All results below come from a machine-learned surrogate that estimates what the named method would give; none is a calculation or measurement. Some random noise has been added.

The surrogate r2SCAN+rVV10 result for the impurity-modified work of separation of Sn(100) on C54-type TiSi2(001) with 2.6e14 atoms/cm² of Cr where the two meet (remark: this method has passed no lab check, and failed one on pairs that react) is 1.81 J/m2.
The predicted work of adhesion (energy per area to part the interface into relaxed surfaces, leaving the impurity where the energy is lower) for the Pd(111)/tungsten carbide-type MoC(10-10) junction incorporating Cl at a dose of 8.6e14 cm^-2 (remark: this method has passed no lab check, and failed one on pairs that react), using surrogate r2SCAN+rVV10, is 0.9 J/m2.
The surrogate r2SCAN+rVV10 functional places the relaxed work of separation for the Ni(111)/Ti-ended 312 MAX-type Ti3AlC2(0001) boundary decorated with S at 0.36 monolayer coverage (remark: this method has passed no lab check, and failed one on pairs that react) at 2.52 J/m2.
Method: surrogate r2SCAN; property: work of separation; structure: a layer of Tl(0001) on a substrate of SnO2-ended BaSnO3(001) (cubic perovskite structure) with O impurities at 5.9e14 cm⁻² sandwiched between them (remark: not checked against measurements); value: 0.5 J/m².
Surrogate r2SCAN+rVV10 puts the relaxed work of separation for a layer of TiN(001) on a substrate of rhombohedral trifluoride-type AlF3(01-12) with H impurities at 1.0e15 cm⁻² sandwiched between them (remark: this method failed a lab check: a work of adhesion's change between two substrates) at 0.8 J/m².
For the relaxed adhesion energy (work per area to split the interface, minimized over which surface keeps the impurity) of SnO(001) (litharge structure) coated with Na(110), with 10.4 atoms of Mn per square nanometre at the boundary (remark: not checked against measurements), surrogate r2SCAN yields 0.7 J/m².
The relaxed separation work (lower of the values for leaving the impurity on the film or on the substrate) for Nb(110) bonded to LiYF4(101) (scheelite structure) with N at 1/2 monolayer coverage in between (remark: this method failed a lab check: a work of adhesion's change between two substrates), according to surrogate r2SCAN+rVV10, is 1.0 J/m2.
In this work, the interfacial work of separation (both surfaces relaxed, impurity retained by the one that binds it more strongly) for an overlayer of Cd(0001) on TiO2-ended BaTiO3(001) (cubic perovskite structure) with C impurities at 5.3e14 cm⁻² at the buried interface (remark: this method failed a lab check: a work of adhesion's change between two substrates) at the surrogate r2SCAN+rVV10 level is 0.49 J/m2.
Checked the surrogate r2SCAN+rVV10 work of separation (relaxed, with the impurity staying on whichever surface gives the lower energy) for the interface between Rh(111) and ZrO2(-111) (baddeleyite structure) containing 1.1e15 H atoms per square centimetre (remark: this method failed a lab check: a work of adhesion's change between two substrates) and got about 0.7 J/m2.
Our surrogate r2SCAN+rVV10 estimate of the work of separation (relaxed separated slabs minus the joined interface, per unit area, with the impurity on its preferred side) for Ru(0001) bonded to PdCoO2(01-12) (delafossite structure) with an amount of S equivalent to 0.42 ML in between (remark: this method has passed no lab check, and failed one on pairs that react) is 0.7 J/m².
